Estimates, from a fitted model

For each compound: ML-estimated total thermal conductivity [W/m·K]; ML-estimated atomic volume [Å³]; ML-estimated shear modulus [GPa]
RbCuHSO<sub>5</sub> is 1.78 13.0 19
Ba<sub>3</sub>Sc<sub>2</sub>Al<sub>2</sub>O<sub>9</sub> is 2.38 14.5 62
NiHgSe is 8.8 18.6 23
CaS<sub>2</sub>Sn is 1.65 24 28
KLu(CrO<sub>4</sub>)<sub>2</sub> is 3.10 15.0 21
KFe0.65Lu0.35F4 is 2.23 15.3 22
AgGe2Bi3Te2S13 is 0.69 25 15
YbZn2Bi2 is 1.92 27 19
Tl<sub>3</sub>SbSe<sub>3</sub> is 0.318 30 6.4
AgBTeO is 1.72 19.7 13
SrCu2S2 is 1.56 18.6 33
Ag9CeSe6 (#87) is 0.300 22 16
MgPr<sub>2</sub>As<sub>2</sub>P<sub>2</sub>Si is 2.30 23 39
CaEu<sub>2</sub>Ni<sub>2</sub>O<sub>6</sub> is 4.10 12.0 67
Sr9Sb4H4SO8 is 1.25 21 24
NbN2 is 31.4 9.6 200
TbMg<sub>3</sub>Sb<sub>3</sub> (R-3) is 2.61 28 28
Cl6PbRb4 is 0.473 34 7.1
Mg<sub>2</sub>Ge<sub>0.42</sub>Si<sub>0.58</sub> is 4.03 21 47
CuCr<sub>1.8</sub>Sn<sub>0.2</sub>S<sub>4</sub> is 1.97 17.3 37
CoAs<sub>2</sub>S<sub>4</sub> is 2.12 21 16
CaTa<sub>3</sub>H<sub>3</sub>O<sub>7</sub> is 4.92 10.2 69
Bi<sub>2</sub>Mn<sub>2</sub>Sr is 3.30 29 21
YbSbRu is 4.77 21 44